Predictions of a model fitted to DFT for real and hypothetical materials (not first-principles results)

Calculations on Ba3Sr2Ca3Sc4Au3 (I-4m2) with ML-r2SCAN meta-GGA yield a percentage of solar radiation absorbed by an opaque slab of 41.3 %.

With ML-r2SCAN+rVV10, we obtain for RbAtBr2 (R-3m) an in-plane electron effective mass m*<sub>ab</sub> of 2.17 m₀.